{"formula": "Ni3Si/CdZnTe2(001) interface", "xc": "ML-r²SCAN with HSE06 band edges", "remark": "this method failed a lab check", "barrier height Φ_Bn [eV]": 0.79}